Rough figures, taken from calculations and perturbed at random.

The approximate HSE06 prediction for the E_bind (energy cost of separating the pair) for neutral pair from neutral constituents of a defect pair of interstitial hydrogen and a gallium-for-silicon substitution in zincblende Si0.5Ge0.5 (F-43m, ordered alloy phase) is about 1.73 eV.
If you need the E_bind (energy cost of separating the pair) for neutral pair from neutral constituents for a defect pair of a vanadium-for-silicon substitution and a beryllium-for-silicon substitution in 4H-SiC, approximate HSE06 gives 1.27 eV.
In the approximate PBE0 description of C on O's site next to Si on Hf's site in HfZrO4 (Pc, an ordered alloy) (remark: the host may rearrange around C_O–Si_Hf(+6); C_O–Si_Hf(+6) may not be converged), the (4+/6+) level relative to the valence band maximum is 2.33 eV.
Estimated interfacial segregation energy relative to bulk In0.5Al0.5P for Mg substituting for Al, Ga or In at the In0.5Al0.5P/In0.5Ga0.5P(001) interface (1.55 x 10^14 cm^-2) (approximate r2SCAN): -0.17 eV.
Method: approximate r2SCAN; property: energy of the impurity replacing Si in the third atomic layer of Si0.75Ge0.25 with respect to the main interface site; structure: Tl substituting for Ge or Si at the Si/Si0.75Ge0.25(001) interface (1.66 x 10^14 cm^-2) (remark: the alloy is an ordered stand-in); value: about 0.0 eV.
In the case of substitutional Te on Ge or Si sites at the Si0.5Ge0.5/Si(001) interface (1.69 x 10^14 cm^-2) (remark: the alloy is an ordered stand-in), the energy with respect to the main interfacial site when replacing Si in the first atomic layer of silicon from approximate r2SCAN is about 0.1 eV.
The approximate HSE06 number for the metastable (3-/2-) level's depth below the conduction band minimum of a defect pair of a phosphorus-for-silicon substitution and a fluorine-for-oxygen substitution in hafnon (HfSiO4) is 0.06 eV.
The value we adopt for the approximate r2SCAN+rVV10 with HSE06 band edges ΔEv (ZrS2 relative to PtS2) of the 2D heterostructure PtS2/ZrS2 (remark: this method failed a lab check: barrier for holes) is -0.3 eV.
Result for N on Se's site next to N on Se's site in zinc-blende ZnSe (F-43m), approximate HSE06 level, E_bind (energy cost of separating the pair) for neutral pair from neutral constituents: about -0.04 eV.
Question: For hcp Os (0001) on a face-centered cubic Ni (111) substrate, what is the interface separation energy in approximate r2SCAN+rVV10? Answer: 5.64 J/m^2.
In the approximate HSE06 description of a defect pair of tin on a lattice site and tin on a lattice site in Ge, the E_bind (energy cost of separating the pair) for Fermi level in the middle of the gap is about 0.0 eV.
Question: For the 2D heterostructure W0.75Mo0.25Te2/HfSSe (remark: unreliable, as it has next to no gap), what is the ΔEc (Mo0.25W0.75Te2 relative to HfSSe) in approximate r2SCAN+rVV10 with HSE06 band edges? Answer: about 0.89 eV.
Within the approximate HSE06 approximation, the E_bind (energy cost of separating the pair) for neutral pair from neutral constituents for a defect pair of a phosphorus-for-carbon substitution and a fluorine-for-carbon substitution in 4H-SiC takes the value about 1.7 eV.
Question: For the Ga-for-Si substitution in layer 2 of wide a-Ti0.50(Si,Ge)0.50/Si0.5Ge0.5 interface sample 7 (site 1, NN: 2 Ge + 2 Si), what is the electron SBH shift in approximate r2SCAN (VASP, relaxed)? Answer: about 0.0 eV.
Within the approximate r2SCAN+rVV10 with HSE06 band edges approximation, the ΔEc (SrCu2O2 relative to ZnAl2Se4) for tetragonal SrCu2O2 (101)/defect chalcopyrite ZnAl2Se4 (100) takes the value about 1.77 eV.
Question: For the 2D heterostructure ZrNI/Bi2Te2Se, what is the ΔEc (ZrNI relative to Bi2Te2Se) in approximate r2SCAN+rVV10 with HSE06 band edges? Answer: 0.62 eV.
For a defect pair of a zinc-for-aluminum substitution and a zinc-for-aluminum substitution in α-Al2O3, approximate HSE06 gives the (+/2+) level relative to the valence band maximum as 0.2 eV.
For the work of separation W_sep without relaxation of crystalline Zr3Mg on HfSiO4, with 7 interfacial O atoms per nm² (remark: a learned potential made the glass), approximate r2SCAN yields about 2.3 J/m^2.
